A fitted model's guesses for real and hypothetical materials (not first-principles results).

[ML-DFT-r2SCAN] Zn2MoSiN4 (P1, No. 1): electron density-of-states effective mass = 1.97 mₑ
[ML-r²SCAN+U] SrCoP2S7 (P21/c, No. 14): electron density-of-states effective mass = 11.7 mₑ
[ML-DFT-r2SCAN] InBiWO6 (P-31c): electron density-of-states effective mass = 0.90 mₑ
[ML-DFT-r2SCAN] Zn2TeO5 (P21/c, No. 14): electron density-of-states effective mass = 0.30 mₑ
[ML-r²SCAN+U] NiGaTiO4 (P4122, No. 91): electron density-of-states effective mass = 6.0 mₑ
[ML-r²SCAN+rVV10] FrLiMgPo2 (I-4m2, No. 119): electron density-of-states effective mass = 0.162 mₑ
[ML-DFT-r2SCAN] CaGd2SeSF4 (I4/mmm, No. 139): electron density-of-states effective mass = 1.80 mₑ
[ML-r²SCAN+U] CeAl2PaO6 (C2): electron density-of-states effective mass = 7.8 mₑ
[ML-r²SCAN+rVV10] Cs2SnSb2Se9 (P21, No. 4): electron density-of-states effective mass = 1.26 mₑ
[ML-r²SCAN+U] Ba5O8 (C2): electron density-of-states effective mass = 1.60 mₑ
[ML-r²SCAN+rVV10] C17H16O4Si2 (C2/c, No. 15): electron density-of-states effective mass = 6.4 mₑ
[ML-r²SCAN+rVV10] KNaNpCl6 (P-31c, No. 163): electron density-of-states effective mass = 22.4 mₑ